The (110) surface of CsKrF3 in Cmmm (from the bulk band edges) was studied in ML-HSE, where its ionization potential equals 7.57 eV.
The (001) surface plane of AgSnGaS4 (silver tin gallium sulfide) in No. 25 (from the bulk band edges) was studied in ML-HSE, where its ionization potential equals 5.96 eV.
Within ML-r²SCAN, Cd3Zn3Lu4Te6S6(10-10) surface in No. 144 (from the bulk band edges) is found to have an ionization potential of 5.35 eV.
Within ML-HSE, the (010) surface plane of Rb2BeF4 (rubidium tetrafluoroberyllate) in No. 62 (from the bulk band edges) is found to have an ionization potential of 9.31 eV.
The (010) surface plane of Ag2CdI4 (silver cadmium iodide) in No. 31 (from the bulk band edges) was studied in ML-HSE, where its ionization potential equals 6.62 eV.
Sr2RuO8H8(110) surface in No. 36 (from the bulk band edges) was studied in ML-r²SCAN, where its ionization potential equals 4.12 eV.
The (103) surface of Ce2O2Te in I4/mmm (from the bulk band edges) was studied in ML-r²SCAN, where its ionization potential equals 3.12 eV.
Within ML-HSE, the (001) surface plane of Ca3Mg4Zn2O9 (calcium magnesium zinc oxide) in No. 70 (from the bulk band edges) is found to have an ionization potential of 5.41 eV.
Within ML-r2SCAN+U, the (111) surface plane of MgTi4O8 (magnesium titanium oxide) in No. 216 (from the bulk band edges) is found to have an ionization potential of 3.73 eV.
Within ML-HSE, Ca2CdB2O6(20-1) surface in No. 12 (from the bulk band edges) is found to have an ionization potential of 7.02 eV.
The (110) surface plane of TiCdCuO4 (titanium cadmium copper oxide) in No. 95 (from the bulk band edges) was studied in ML-r2SCAN+U, where its ionization potential equals 5.61 eV.
Within ML-HSE, the (100) surface of Al3S2P4 in P21/c (from the bulk band edges) is found to have an ionization potential of 5.95 eV.